Machine-learning estimates, not calculations

Crystal  Functional  Remark  Work of separation [J/m²]
P4/mmm MnGa(001) on Cmc21 BaZnF4(010)  ML-r2SCAN+rVV10  this method failed a lab check: work of separation  0.68
Lu<sub>2</sub>Sn<sub>2</sub>O<sub>7</sub>(110) (Fd-3m) on top of InP(110) (F-43m)  ML-r2SCAN+rVV10  -  0.92
Nb<sub>3</sub>Te(111) (Pm-3n) on top of TaTe<sub>2</sub>(20-1) (C2/m)  ML-r2SCAN+rVV10  -  2
FePt(001) (P4/mmm) on top of LiPd(10-10) (P-6m2)  ML-r2SCAN+rVV10  -  3.82
LiNbO<sub>3</sub>(11−20) with a La(111) overlayer  ML-r2SCAN+rVV10  this method failed a lab check: a work of adhesion's change between two substrates  1.9
CdSnAs<sub>2</sub>(101) (I-42d) on top of GaN(110) (F-43m)  ML-r2SCAN+rVV10  -  0.73
FeCo(110) (Pm-3m) on top of KTaO<sub>3</sub>(110) (Pm-3m)  ML-r2SCAN+rVV10  this method failed a lab check: work of separation  1.41
TaB<sub>2</sub>(0001) (P6/mmm) on top of YAg(100) (Pm-3m)  ML-r2SCAN+rVV10  -  4.3
Cr<sub>5</sub>B<sub>3</sub>(112) (I4/mcm) on top of Tc(10-11) (P6<sub>3</sub>/mmc)  ML-r2SCAN+rVV10  -  5.77
Pm-3n V3Ge(110) on I4/mmm Ca4As2O(001)  ML-r2SCAN+rVV10  this method failed a lab check: work of separation  1.63
BaWO<sub>4</sub>(101) (I4<sub>1</sub>/a) on top of Al<sub>5</sub>C<sub>3</sub>N(0001) (P6<sub>3</sub>/mmc)  ML-r2SCAN+rVV10  -  0.61
In(110) (I4/mmm) on top of CuGaSe<sub>2</sub>(101) (I-42d)  ML-r2SCAN+rVV10  this method failed a lab check: work of separation  0.76
Fm-3m Co2MnSi(110) on P63/mmc MnSb(10-10)  ML-r2SCAN+rVV10  -  2.78
Pt<sub>3</sub>Ge(101) (I4/mcm) on top of La(0001) (P6<sub>3</sub>/mmc)  ML-r2SCAN+rVV10  -  3.81
P63/mmc Mo2GaC(10-10) on Pnnm CuSe2(101)  ML-r2SCAN+rVV10  -  1.29
PtTe<sub>2</sub>(0001) (P-3m1) on top of SiO<sub>2</sub>(001) (P4<sub>1</sub>2<sub>1</sub>2)  ML-r2SCAN+rVV10  this method failed a lab check: work of separation  0.68
Im-3m Cr(100) on I-42d CuPN2(101)  ML-r2SCAN+rVV10  this method failed a lab check: work of separation  2.85
Mo<sub>2</sub>N(101) (I4<sub>1</sub>/amd) on top of Hf(10-10) (P6<sub>3</sub>/mmc)  ML-r2SCAN+rVV10  -  4.77
ScPt(110) (Pm-3m) on top of LiGa(110) (Fd-3m)  ML-r2SCAN+rVV10  -  1.84
Im-3m W(110) on P-1 In4Sn3O12(001)  ML-r2SCAN+rVV10  this method failed a lab check: work of separation  2.96
P21/c MoO2(010) on Pnma NdRhO3(011)  ML-r2SCAN+rVV10  this method failed a lab check: work of separation  2.04
ErMg(110) (Pm-3m) on top of TaSi<sub>2</sub>(10-10) (P6<sub>4</sub>22)  ML-r2SCAN+rVV10  -  3.15
Fm-3m MgS(100) on F-43m InSb(110)  ML-r2SCAN+rVV10  -  0.23
AgYTe<sub>2</sub>(100) (P-42<sub>1</sub>m) on top of SnTe(100) (Fm-3m)  ML-r2SCAN+rVV10  -  0.55
TaN(10-11) (P-62m) on top of Ru<sub>2</sub>Si(001) (Pnma)  ML-r2SCAN+rVV10  -  3.34
Ta<sub>2</sub>Ni(211) (I4/mcm) on top of YSi(010) (Cmcm)  ML-r2SCAN+rVV10  -  3.1
Ag<sub>3</sub>Sn(100) (Pmmn) on top of Tm(0001) (P6<sub>3</sub>/mmc)  ML-r2SCAN+rVV10  -  2.71
BeF<sub>2</sub>(10-10) (P3<sub>1</sub>21) on top of ScAlO<sub>3</sub>(100) (Pnma)  ML-r2SCAN+rVV10  -  1.83
LiZn(111) (Fd-3m) on top of FePt(100) (P4/mmm)  ML-r2SCAN+rVV10  -  3.07
P4/mmm CuAu(110) on P63/mmc MoS2(0001)  ML-r2SCAN+rVV10  this method failed a lab check: work of separation  0.78
Nb<sub>2</sub>Se(001) (C2/m) on top of Ag<sub>2</sub>BaGeS<sub>4</sub>(001) (I-42m)  ML-r2SCAN+rVV10  this method failed a lab check: work of separation  0.65
ZrRu(100) (Pm-3m) on top of ZnSe(110) (F-43m)  ML-r2SCAN+rVV10  this method failed a lab check: work of separation  2.21